# Surrogate-model predictions for possibly hypothetical materials

When the orthorhombic Cu2GeTe3(101)/orthorhombic YCuS2(100) contact, fit 2 is calculated with ML-r²SCAN+rVV10 with HSE06 band edges (remark: this method failed a lab check), the electron barrier is 1.05 eV. When the orthorhombic NiSb2(010)/tetragonal HfO2(101) contact is calculated with ML-r²SCAN+rVV10 with HSE06 band edges (remark: this method failed a lab check), the electron barrier is 2.54 eV. We ran ML-r²SCAN+rVV10 with HSE06 band edges on the hexagonal Zr5Al3C(10-10)/orthorhombic SrSnO3(010) contact (remark: this method failed a lab check) and found that its electron barrier is -0.16 eV. We ran ML-r²SCAN+rVV10 with HSE06 band edges on the hexagonal MoC(10-10)/cubic ThNiSn(110) contact (remark: this method failed a lab check) and found that its electron barrier is -0.11 eV. When P63/mmc NiSb(10-10) on Fd-3m Ag2MoO4(110) is calculated with ML-r²SCAN+rVV10 with HSE06 band edges (remark: this method failed a lab check), the electron barrier is 1.83 eV. We ran ML-r²SCAN+rVV10 with HSE06 band edges on Fm-3m Ag(100) on P42/mnm MgSb2O6(001) (remark: this method failed a lab check) and found that its electron barrier is 0.97 eV. We ran ML-r²SCAN+rVV10 with HSE06 band edges on the rhombohedral Mo3Te4(10-11)/cubic Cu2O(110) contact (remark: this method failed a lab check) and found that its electron barrier is 1.25 eV. We ran ML-r²SCAN+rVV10 with HSE06 band edges on the hexagonal YSi2(10-10)/orthorhombic Sb2S3(100) contact (remark: this method failed a lab check) and found that its electron barrier is 0.43 eV.